Properties predicted by machine learning for materials that may not exist:

Within ML-r²SCAN, orthorhombic AgGaSeO in I212121 is found to have a conduction-band effective mass of 0.170 m_e.
monoclinic C24H34O6 in C2 was studied in ML-r2SCAN+rVV10, where its conduction-band effective mass equals 7.8 m_e.
orthorhombic Cs7KHfPd3S6 in Cmcm was studied in ML-r²SCAN, where its conduction-band effective mass equals 1.14 m_e.
Rb2LiRhH6 in P-3m1 was studied in ML-r²SCAN, where its conduction-band effective mass equals 0.95 m_e.
tetragonal CuScI4 in I-4 was studied in ML-r2SCAN+rVV10, where its conduction-band effective mass equals 2.27 m_e.
tetragonal Lu2Be2SiO7 in P-421m was studied in ML-r2SCAN+rVV10, where its conduction-band effective mass equals 0.53 m_e.
C20H22Mo2Br2O8 in P-1 was studied in ML-r2SCAN+rVV10, where its conduction-band effective mass equals 12.3 m_e.
HCl in Cmcm was studied in ML-r2SCAN+rVV10, where its conduction-band effective mass equals 0.52 m_e.
trigonal La6Al2SiSe14 in P3 was studied in ML-r2SCAN+rVV10, where its conduction-band effective mass equals 1.06 m_e.
triclinic RhTaO4 in P-1 was studied in ML-r²SCAN, where its conduction-band effective mass equals 1.31 m_e.
Within ML-r2SCAN+rVV10, monoclinic Na4P2H2Cl2O7 in P21 is found to have a conduction-band effective mass of 0.54 m_e.
Sr(BrO3)2 in P-1 was studied in ML-r²SCAN, where its conduction-band effective mass equals 3.0 m_e.